A fitted model's guesses for materials that may not exist (not simulated directly):

At the ML-HSE06 with spin–orbit coupling level, the InₓGa₁₋ₓAs (x = 0.75)–CdS heterointerface (substrate: GaAs(001)) (remark: this method failed a lab check) shows a valence-band edge of In₀.₇₅Ga₀.₂₅As above that of CdS of 1.55 eV.
At the ML-HSE06 with spin–orbit coupling level, the InₓAl₁₋ₓP (x = 0.3125)–Si₁₋ₓSnₓ (x = 0.03125) heterointerface (substrate: GaAs(001)) (remark: this method failed a lab check) shows a valence-band edge of In₀.₃₁₂₅Al₀.₆₈₇₅P above that of Si₀.₉₆₈₇₅Sn₀.₀₃₁₂₅ of -0.69 eV.
According to ML-HSE06 with spin–orbit coupling, In0.375Ga0.625As/In0.5625Ga0.4375P on GaAs0.9375Sb0.0625(001) (remark: this method failed a lab check) has a valence-band edge of In₀.₃₇₅Ga₀.₆₂₅As above that of In₀.₅₆₂₅Ga₀.₄₃₇₅P of 0.58 eV.
At the ML-HSE06 with spin–orbit coupling level, the InₓGa₁₋ₓAs (x = 0.75)–InP heterointerface (substrate: InAs₀.₈₇₅P₀.₁₂₅(001)) (remark: this method failed a lab check) shows a valence-band edge of In₀.₇₅Ga₀.₂₅As above that of InP of 0.32 eV.